Estimated by a model fitted to DFT

{"compound": "ZrO2", "space_group": "P21/c", "system": "interstitially diffusing B, q = +1, monoclinic", "method": "ML-predicted r2SCAN", "migration barrier [eV]": 1.24}
{"compound": "GaAs", "system": "0 state of S on the As site paired with a As vacancy, zinc-blende", "method": "ML-estimated HSE06", "diffusion barrier [eV]": 2.57}
{"compound": "SnO2", "space_group": "P42/mnm", "system": "Fe migration by the interstitial mechanism, rutile, charge +1", "method": "estimated r2SCAN", "migration barrier [eV]": 0.23}
{"compound": "Ge", "space_group": "Fd-3m", "system": "migration of interstitial carbon, diamond-cubic, charge -2", "method": "ML-estimated r2SCAN", "diffusion barrier [eV]": 0.61}
{"compound": "GaSb", "space_group": "F-43m", "system": "migration of interstitial Hf, zinc-blende, charge +4", "method": "ML-estimated r2SCAN", "migration barrier [eV]": 1.74}
{"compound": "SiO2", "system": "interstitial Cu atom in the +2 charge state, α-quartz", "method": "ML-estimated r2SCAN", "energy barrier for diffusion (excluding formation) [eV]": 0.15}
{"compound": "α-Al2O3", "system": "Hf in interstitial configuration in charge state 0", "method": "ML-r2SCAN", "activation energy for migration [eV]": 2.25}
{"compound": "SiC", "system": "F(C) diffusing via V(C), q = 0, 4H", "method": "ML-r2SCAN", "migration barrier [eV]": 3.61}
{"compound": "orthorhombic Si2N2O", "system": "interstitial P carrying total charge +5", "method": "ML-r2SCAN", "migration energy [eV]": 2.2}
{"compound": "GeO2", "space_group": "P3121", "system": "Pd migration by the interstitial mechanism, α-quartz, charge +1", "method": "ML-estimated HSE06", "diffusion barrier [eV]": 0.46}
{"compound": "HfSiO4", "space_group": "I41/amd", "system": "interstitial Mn diffusion, zircon-type, charge +1", "method": "ML-HSE06", "hopping barrier for long-range diffusion [eV]": 0.64}
{"compound": "HfO2", "space_group": "Pca21", "system": "migration of interstitial Cd, polar orthorhombic, charge +2", "method": "ML-predicted r2SCAN", "kinetic barrier to long-range diffusion [eV]": 1.6}
{"compound": "YOF", "space_group": "R-3m", "system": "interstitial sulfur diffusion, rhombohedral, charge +2", "method": "surrogate r2SCAN", "kinetic barrier to long-range diffusion [eV]": 1.54}
{"compound": "rutile TiO2", "system": "interstitial W atoms [+3]", "method": "surrogate r2SCAN", "kinetic barrier to long-range diffusion [eV]": 1.82}
{"compound": "SiGe", "space_group": "F-43m", "system": "interstitially diffusing Co carrying total charge +1, ordered zinc-blende", "method": "estimated r2SCAN", "migration energy [eV]": 0.61}
{"compound": "GaN", "space_group": "P63mc", "system": "B migration by the interstitial mechanism, wurtzite, charge -1", "method": "ML-estimated HSE06", "activation energy for migration [eV]": 1.74}
{"compound": "bcc Nb", "system": "Zn_Nb–V_Nb complex", "method": "surrogate r2SCAN", "migration barrier [eV]": 0.97}
{"compound": "AlN", "system": "-4 state of Cd(Al) diffusing via V(Al), wurtzite", "method": "ML-predicted HSE06", "migration barrier [eV]": 2.43}
{"compound": "Sc2O3", "space_group": "Ia-3", "system": "+3 state of the F_O-V_O pair, bixbyite", "method": "surrogate r2SCAN", "migration barrier [eV]": 1.08}
{"compound": "ZrSiO4", "system": "As(O) diffusing via V(O) with charge +1, zircon-type", "method": "surrogate HSE06", "diffusion barrier [eV]": 2.71}
{"compound": "metallic silver (Ag)", "space_group": "Fm-3m", "system": "vacancy-mediated vanadium diffusion on the silver sublattice, fcc", "method": "ML-estimated r2SCAN", "migration barrier [eV]": 0.61}
{"compound": "rhombohedral LaAlO3", "system": "interstitial In atom with charge +1", "method": "ML-estimated r2SCAN", "migration barrier [eV]": 1.12}
{"compound": "fluorite-type CoSi2", "system": "Ag_Si-V_Si pair", "method": "estimated r2SCAN", "long-range migration barrier [eV]": 1.88}
{"compound": "silicon", "system": "H_Si with a neighbouring V_Si [+1]", "method": "ML-HSE06", "long-range migration barrier [eV]": 1.63}